Estimates for ideal, clean interfaces

holmium(10-10) [P63/mmc] on a niobium(110) [Im-3m] substrate was studied in ML-predicted r2SCAN+rVV10, where its work of separation equals 3.28 J m-2.
indium(101) bonded to O-terminated PtCoO2(01−11) (delafossite structure) was studied in ML-predicted r2SCAN+rVV10 (remark: this method has passed no lab check, and failed one on pairs that react), where its work of separation equals 2.06 J m-2.
Within ML-predicted r2SCAN+rVV10, molybdenum monoboride (001) [I41/amd] on an antimony telluride (0001) [R-3m] substrate (remark: this method failed a lab check: work of separation) is found to have a work of separation of 1.03 J m-2.
Within ML-predicted r2SCAN+rVV10, Pm-3m FeNi3(110) on Fm-3m LaTe(100) is found to have a work of separation of 2.19 J m-2.
Within ML-predicted r2SCAN+rVV10, ErMg(110) [Pm-3m] on an YGe3(010) [Cmcm] substrate is found to have a work of separation of 2.79 J m-2.
copper disulfide (110) [Pa-3] on a copper gallium sulfide (101) [I-42d] substrate was studied in ML-predicted r2SCAN+rVV10 (remark: this method failed a lab check: work of separation), where its work of separation equals 0.9 J m-2.
Fd-3m LaMg2(110) on Pnnm CaCl2(110) was studied in ML-predicted r2SCAN+rVV10 (remark: this method failed a lab check: work of separation), where its work of separation equals 0.61 J m-2.
TiAlN2(001) [P4/mmm] [rock salt (100)] on a platinum(110) [Fm-3m] substrate was studied in ML-predicted r2SCAN+rVV10, where its work of separation equals 4.03 J m-2.
TbMg(100) [Pm-3m] on an IrGe(001) [Pnma] substrate was studied in ML-predicted r2SCAN+rVV10, where its work of separation equals 3.64 J m-2.
Within ML-predicted r2SCAN+rVV10, tin(100) [I41/amd] on a TmTl(100) [Pm-3m] substrate is found to have a work of separation of 2.27 J m-2.
Within ML-predicted r2SCAN+rVV10, tantalum arsenide (001) [I41md] on a zirconium diboride (11-20) [P6/mmm] substrate is found to have a work of separation of 5.11 J m-2.
Pm-3m LaPd3(111) on Fm-3m Th(111) was studied in ML-predicted r2SCAN+rVV10, where its work of separation equals 2.67 J m-2.
silver(111) bonded to Ti-terminated Ti2GaC(0001) (211 MAX structure) was studied in ML-predicted r2SCAN+rVV10 (remark: this method has passed no lab check, and failed one on pairs that react), where its work of separation equals 3.32 J m-2.
P63/mmc AlTi4N3(0001) on Pm-3m HoRh(111) was studied in ML-predicted r2SCAN+rVV10, where its work of separation equals 3.95 J m-2.
titanium diantimonide (112) [I4/mcm] on a magnesium diboride (0001) [P6/mmm] substrate was studied in ML-predicted r2SCAN+rVV10, where its work of separation equals 3.16 J m-2.
Within ML-predicted r2SCAN+rVV10, Fm-3m VH2(111) on P63/mmc Ti2AlC(0001) is found to have a work of separation of 4.41 J m-2.
cobalt aluminide (110) bonded to tungsten monoboride (112) (α-MoB structure) was studied in ML-predicted r2SCAN+rVV10 (remark: this method has passed no lab check, and failed one on pairs that react), where its work of separation equals 3.95 J m-2.
Within ML-predicted r2SCAN+rVV10, lanthanum tristannide (100) [Pm-3m] on a TiW(100) [Fd-3m] [bcc (100)] substrate is found to have a work of separation of 3.24 J m-2.
Within ML-predicted r2SCAN+rVV10, Fm-3m Rh(111) on P63/mmc BaAgSb(10-10) (remark: this method failed a lab check: work of separation) is found to have a work of separation of 1.69 J m-2.
copper indium sulfide (101) [I-42d] on a SrN6(113) [Fddd] substrate was studied in ML-predicted r2SCAN+rVV10, where its work of separation equals 0.63 J m-2.
R-3m PtTe(0001) on P63/mmc Tm(0001) was studied in ML-predicted r2SCAN+rVV10, where its work of separation equals 2.5 J m-2.
Nb3B2(110) [P4/mbm] on a SmRh(111) [Pm-3m] substrate was studied in ML-predicted r2SCAN+rVV10, where its work of separation equals 4.06 J m-2.
Within ML-predicted r2SCAN+rVV10, indium monotelluride (100) [Fm-3m] on a cesium(110) [Im-3m] substrate is found to have a work of separation of 0.75 J m-2.
osmium(0001) bonded to bismuth oxide (−101) (bismite structure) was studied in ML-predicted r2SCAN+rVV10 (remark: this method failed a lab check: a work of adhesion's change between two substrates), where its work of separation equals 1.55 J m-2.
P42/mnm IrO2(100) on R-3m RbLaSe2(10-14) was studied in ML-predicted r2SCAN+rVV10 (remark: this method failed a lab check: work of separation), where its work of separation equals 1.43 J m-2.
iridium(111) [Fm-3m] on a bismuth triiodide (0001) [R-3] substrate was studied in ML-predicted r2SCAN+rVV10 (remark: this method failed a lab check: work of separation), where its work of separation equals 0.66 J m-2.
Within ML-predicted r2SCAN+rVV10, Ba4As2O(101) [I4/mmm] on a Mg4Ta2O9(0001) [P-3c1] substrate is found to have a work of separation of 1.12 J m-2.
zirconium nitride (100) [Fm-3m] on a lanthanum oxyorthosilicate (100) [P21/c] substrate was studied in ML-predicted r2SCAN+rVV10 (remark: this method failed a lab check: work of separation), where its work of separation equals 1.59 J m-2.
YGe(111) [Cmcm] on a sodium(110) [Im-3m] substrate was studied in ML-predicted r2SCAN+rVV10, where its work of separation equals 0.84 J m-2.
Within ML-predicted r2SCAN+rVV10, Pd3Sn(111) [Pm-3m] on a molybdenum dioxide (100) [P42/mnm] substrate is found to have a work of separation of 1.13 J m-2.
Within ML-predicted r2SCAN+rVV10, Ti2GaN(10-11) [P63/mmc] on an aluminum diboride (0001) [P6/mmm] substrate is found to have a work of separation of 3.79 J m-2.
cobalt(10-11) [P63/mmc] on a beryllium(10-11) [P63/mmc] substrate was studied in ML-predicted r2SCAN+rVV10, where its work of separation equals 4.7 J m-2.